Estimates for ideal, clean interfaces

Within ML-r2SCAN+rVV10, cubic HfW$_{2}$(111) deposited on cubic TiRu(100) is found to have an ideal work of separation of 5.32 J m⁻².

Within ML-r2SCAN+rVV10, Ni(001)/W$_{5}$Si$_{3}$(101) (remark: this method has passed no lab check, and failed one on pairs that react) is found to have an ideal work of separation of 4.62 J m⁻².